- CaI2O6 (space group P21): ML-r2SCAN+rVV10 shifted to the HSE06 gap photon energy at which the direct absorption coefficient reaches 10 μm⁻¹ 5.3 eV
- Cs2Ag2SrCl6 (space group C2/m): ML-r2SCAN+rVV10 shifted to the HSE06 gap photon energy at which the direct absorption coefficient reaches 10 μm⁻¹ 5.6 eV
- BaF4Mn (space group I41/amd): ML-r2SCAN shifted to the HSE06 gap photon energy at which the direct absorption coefficient reaches 10 μm⁻¹ 8.2 eV
- Bi2CaO6Si (space group P21/c): ML-r2SCAN shifted to the HSE06 gap photon energy at which the direct absorption coefficient reaches 10 μm⁻¹ 4.5 eV
- Ca5OS4 (space group I4): ML-r2SCAN+rVV10 shifted to the HSE06 gap photon energy at which the direct absorption coefficient reaches 10 μm⁻¹ 4.6 eV
- Ba2CoO7Si2 (space group C2/c): ML-r2SCAN+U shifted to the HSE06 gap photon energy at which the direct absorption coefficient reaches 10 μm⁻¹ 6.4 eV
- BiInK2LaLiTe6 (space group P-1): ML-r2SCAN+rVV10 shifted to the HSE06 gap photon energy at which the direct absorption coefficient reaches 10 μm⁻¹ 2.4 eV
- Cs2O6S2Zn (space group Fmm2): ML-r2SCAN shifted to the HSE06 gap photon energy at which the direct absorption coefficient reaches 10 μm⁻¹ 6.4 eV
- PaO(CO3)(OH) (space group P21): ML-r2SCAN+rVV10 shifted to the HSE06 gap photon energy at which the direct absorption coefficient reaches 10 μm⁻¹ 5.4 eV
- K3P2Pr (space group Ibam): ML-r2SCAN+rVV10 shifted to the HSE06 gap photon energy at which the direct absorption coefficient reaches 10 μm⁻¹ 2.5 eV
- AgNaTe2Tl2 (space group Ibam): ML-r2SCAN+rVV10 shifted to the HSE06 gap photon energy at which the direct absorption coefficient reaches 10 μm⁻¹ 1.9 eV
- C9H11AlO2S (space group P-1): ML-r2SCAN+rVV10 shifted to the HSE06 gap photon energy at which the direct absorption coefficient reaches 10 μm⁻¹ 5.1 eV
- GdAg3Se3 (space group R-3): ML-r2SCAN shifted to the HSE06 gap photon energy at which the direct absorption coefficient reaches 10 μm⁻¹ 2.7 eV
- BeHfO4Pb (space group Cm): ML-r2SCAN shifted to the HSE06 gap + SOC photon energy at which the direct absorption coefficient reaches 10 μm⁻¹ 4.4 eV
- CrCsGeO4 (space group Imma): ML-r2SCAN+U shifted to the HSE06 gap photon energy at which the direct absorption coefficient reaches 10 μm⁻¹ 5.6 eV
- AsS3Y (space group Pnma): ML-r2SCAN shifted to the HSE06 gap photon energy at which the direct absorption coefficient reaches 10 μm⁻¹ 2.4 eV
- Cl4Cs2F2Ru (space group I4/mmm): ML-r2SCAN+rVV10 shifted to the HSE06 gap photon energy at which the direct absorption coefficient reaches 10 μm⁻¹ 4.1 eV
- B2H5NO4 (space group P21/c): ML-r2SCAN+rVV10 shifted to the HSE06 gap photon energy at which the direct absorption coefficient reaches 10 μm⁻¹ 8.9 eV
- CoF4Sr (space group C2): ML-r2SCAN+U shifted to the HSE06 gap photon energy at which the direct absorption coefficient reaches 10 μm⁻¹ 7.5 eV
- Ba8ISb5 (space group I-4): ML-r2SCAN+rVV10 shifted to the HSE06 gap photon energy at which the direct absorption coefficient reaches 10 μm⁻¹ 1.9 eV
- Br5Cs2LiSn (space group Cmc21): ML-r2SCAN+rVV10 shifted to the HSE06 gap photon energy at which the direct absorption coefficient reaches 10 μm⁻¹ 3.9 eV
- Ca4Na5O17V4 (space group I-4): ML-r2SCAN+U shifted to the HSE06 gap photon energy at which the direct absorption coefficient reaches 10 μm⁻¹ 4.5 eV
- CsNaO8Re2 (space group P-3m1): ML-r2SCAN+rVV10 shifted to the HSE06 gap photon energy at which the direct absorption coefficient reaches 10 μm⁻¹ 6.1 eV
- B15H21N2P (space group P-1): ML-r2SCAN+rVV10 shifted to the HSE06 gap photon energy at which the direct absorption coefficient reaches 10 μm⁻¹ 5.2 eV
- In26LiP26Ru2Si4W (space group P-1): ML-r2SCAN shifted to the HSE06 gap photon energy at which the direct absorption coefficient reaches 10 μm⁻¹ 1.8 eV
- CuMg30O32Sr (space group R-3): ML-r2SCAN shifted to the HSE06 gap photon energy at which the direct absorption coefficient reaches 10 μm⁻¹ 6.2 eV
- La2O6RuZn (space group R-3): ML-r2SCAN shifted to the HSE06 gap photon energy at which the direct absorption coefficient reaches 10 μm⁻¹ 2.1 eV
- STe5Tm4 (space group Cm): ML-r2SCAN+rVV10 shifted to the HSE06 gap photon energy at which the direct absorption coefficient reaches 10 μm⁻¹ 2.5 eV
- AlN2O6P3 (space group C2): ML-r2SCAN shifted to the HSE06 gap photon energy at which the direct absorption coefficient reaches 10 μm⁻¹ 8.5 eV
- F12Fr2Ga3Li (space group R-3m): ML-r2SCAN shifted to the HSE06 gap + SOC photon energy at which the direct absorption coefficient reaches 10 μm⁻¹ 8.4 eV
- BaFePoS6 (space group C2): ML-r2SCAN+U shifted to the HSE06 gap photon energy at which the direct absorption coefficient reaches 10 μm⁻¹ 1.9 eV
- AlCr3F18InSr2 (space group P1): ML-r2SCAN+U shifted to the HSE06 gap photon energy at which the direct absorption coefficient reaches 10 μm⁻¹ 7.2 eV